Neural-network predictions for materials that may not exist (not simulated directly)

Calculations on K4Be2Nb3F23 (C2/m, monoclinic) with ML-HSE06 hybrid DFT yield an optical dielectric constant of 2.03.

With ML-HSE06 hybrid DFT, we obtain for KNbO3 (R-3, rhombohedral) an optical dielectric constant of 3.38.

Calculations on SrGeF6 (P42/m) with ML-r2SCAN meta-GGA yield an optical dielectric constant of 2.11.

Calculations on Ac2ClF5 (Immm) with ML-HSE06 hybrid DFT yield an optical dielectric constant of 2.59.

With ML-r2SCAN meta-GGA, we obtain for ZnBe2N2 (I4/mmm) a r2SCAN-calculated ε_inf of 5.01.

With ML-r²SCANh, we obtain for Cu2ZrO5 (P2_1/m, monoclinic) an optical dielectric constant of 7.65.

Calculations on Bi2Mo4O15 (P2_1/c, monoclinic) with ML-r2SCAN meta-GGA yield an optical dielectric constant of 4.96.

With ML-HSE06, on the structure from r²SCAN+U, we obtain for Sr4Cr3O9 (P1) an optical dielectric constant of 4.33.

With ML-r2SCAN meta-GGA, we obtain for GeYCuSe2S (Cmcm) an optical dielectric constant of 11.2.

With ML-r2SCAN meta-GGA, we obtain for Ba4Al6O13 (P6_3mc, hexagonal) a r2SCAN-calculated ε_inf of 2.92.

With ML-r²SCAN and r²SCAN+rVV10, we obtain for Ca2Tl2S5 (P-3m1, trigonal) an optical dielectric constant of 6.09.

With ML-r2SCAN meta-GGA, we obtain for MgWF6 (R-3) an optical dielectric constant of 2.24.

Calculations on Sr3Mg3Mn3RuO14 (P-1) with ML-r²SCAN+U and HSE06 yield an optical dielectric constant of 4.71.

Calculations on SrInAlTe4 (P4/nbm) with ML-HSE06 hybrid DFT yield an optical dielectric constant of 7.18.

Calculations on NiNb2F12 (P-1, triclinic) with ML-HSE06 hybrid DFT yield an optical dielectric constant of 2.34.

Calculations on In2Bi2Te3S3 (P2_1, monoclinic) with ML-HSE06 hybrid DFT yield an optical dielectric constant of 10.2.

With ML-HSE06, on the structure from r²SCAN, we obtain for Ca2GdInO7 (Fd-3m) a high-frequency dielectric constant (HSE06) of 3.72.

With ML-r2SCAN meta-GGA, we obtain for Sr3WO6 (C2/m, monoclinic) an optical dielectric constant of 3.92.

Calculations on GaSiSe (R-3m) with ML-HSE06, on the structure from HSEsol yield a high-frequency dielectric constant (HSE06) of 7.66.

With ML-HSE06 hybrid DFT, we obtain for Rb2NaVF6 (C2/m, monoclinic) an optical dielectric constant of 2.11.

With ML-r²SCAN+U and HSE06, we obtain for Co2C2O7 (P2_1/c, monoclinic) an optical dielectric constant of 3.70.

With ML-r²SCANh, we obtain for PaSi2O6 (C2/c) an optical dielectric constant of 2.98.

With ML-HSE06 hybrid DFT, we obtain for Ca2Al2Ag11F24 (P1, triclinic) an optical dielectric constant of 3.30.

Calculations on BaSr2Lu6O11 (P1, triclinic) with ML-HSE06 hybrid DFT yield an optical dielectric constant of 4.54.

Calculations on La3Lu9Cu4O20 (P3221) with ML-HSE06, on the structure from r²SCAN+U yield an optical dielectric constant of 4.12.

With ML-HSE06 hybrid DFT, we obtain for BaAgScS3 (P2_1/m, monoclinic) an optical dielectric constant of 5.91.

Calculations on Sc2GeS5 (Pmm2) with ML-r2SCAN meta-GGA yield a r2SCAN-calculated ε_inf of 6.18.

With ML-r²SCAN+U and HSE06, we obtain for CrLu2O7 (P2_1, monoclinic) an optical dielectric constant of 3.85.

Calculations on Rb2TiBr4F2 (P-1, triclinic) with ML-r²SCAN and r²SCAN+rVV10 yield an optical dielectric constant of 3.15.

Calculations on MnCoSnF6 (P312) with ML-r²SCAN+U and HSE06 yield an optical dielectric constant of 2.67.

Calculations on Cu2MgGeSeS3 (Cm) with ML-r2SCAN meta-GGA yield a r2SCAN-calculated ε_inf of 7.55.

With ML-HSE06 hybrid DFT, we obtain for CdTi2O5 (Cmcm, orthorhombic) an optical dielectric constant of 4.33.